compound; symmetry; case; functional; formation energy [eV]
InSb3S6; P21/m, monoclinic; neutral vacancy on the indium sublattice (V_In), In-rich conditions; ML-r2SCAN+rVV10; 3.24
ErAl3C3; P63/mmc; neutral C vacancy, C-rich; ML-r²SCAN; 1.75
ScIrAs; C2/m, monoclinic; neutral vacancy on the scandium sublattice (V_Sc), Sc-rich conditions; ML-r²SCAN; 3.44
Cu2ZnY2S5; I-42d; neutral Cu vacancy, Cu-rich; ML-r2SCAN+rVV10; 0.36
MgZnNi6O8; P21/c, monoclinic; neutral vacancy on the zinc sublattice (V_Zn), Zn-rich conditions; ML-r²SCAN; 3.94
TiVN; I-4m2, tetragonal; neutral vacancy on the vanadium sublattice (v_V), V-rich conditions; ML-r2SCAN+rVV10; 2.73
LiAsO3; R-3; neutral O vacancy, O-rich; ML-r²SCAN; 3.75
Mg2InAlO5; R3m, rhombohedral; neutral vacancy on the oxygen sublattice (V_O), O-rich conditions; ML-r²SCAN; 4.89
CeTh7O16; C2/m; neutral Th vacancy, Th-rich; ML-r²SCAN; 14.72
NaBiSe2; R-3m; neutral Se vacancy, Se-rich; ML-r2SCAN+rVV10; 2.41
Co12Pd4N3; Pmma, orthorhombic; neutral vacancy on the nitrogen sublattice (V_N), N-rich conditions; ML-r²SCAN; 0.54
Ba2Mo8O11; I4/mmm, tetragonal; neutral vacancy on the oxygen sublattice (V_O), O-rich conditions; ML-r²SCAN; 5.00
Ir3SbTe2; P-3m1; neutral Te vacancy, Te-rich; ML-r²SCAN; 1.94
LaCo2As2; I4/mmm, tetragonal; neutral vacancy on the lanthanum sublattice (V_La), La-rich conditions; ML-r²SCAN; 3.90
I4P6N12S; I-43m, cubic; neutral vacancy on the iodine sublattice (V_I), I-rich conditions; ML-r²SCAN; 1.74
MnSiAsSe; C2/m, monoclinic; neutral vacancy on the silicon sublattice (V_Si), Si-rich conditions; ML-r²SCAN; 1.16
Re3CN; Cm; neutral Re vacancy, Re-rich; ML-r²SCAN; 2.94
Ni2Rh2O5; Pnma, orthorhombic; neutral vacancy on the oxygen sublattice (V_O), O-rich conditions; ML-r²SCAN; 3.07
Y6WO12; R-3, rhombohedral; neutral vacancy on the yttrium sublattice (V_Y), Y-rich conditions; ML-r²SCAN; 13.54
Hf3Ti3ReNi2N2; P-4m2; neutral Ti vacancy, Ti-rich; ML-r²SCAN; 3.42
Mg9Ta2Nb4O24; Cmce, orthorhombic; neutral vacancy on the oxygen sublattice (V_O), O-rich conditions; ML-r²SCAN; 6.14
Yb3HfAgPd5; P63mc, hexagonal; neutral vacancy on the hafnium sublattice (V_Hf), Hf-rich conditions; ML-r²SCAN; 2.97
Ta2Ir8Si; P4/mmm, tetragonal; neutral vacancy on the silicon sublattice (V_Si), Si-rich conditions; ML-r²SCAN; 3.68
BaPt2Al2; I4/mmm; neutral Pt vacancy, Pt-rich; ML-r²SCAN; 2.40